Estimated by a model fitted to DFT

Fddd TiSi2(001) on C2/m CuAl(001) was studied in ML-r2SCAN+rVV10, where its work of separation (WoS) equals 2.87 J/m2.
R-3m Bi(0001) on Immm Na2PtO2(011) was studied in ML-r2SCAN+rVV10 (remark: this method failed a lab check: work of separation), where its work of separation (WoS) equals 0.41 J/m2.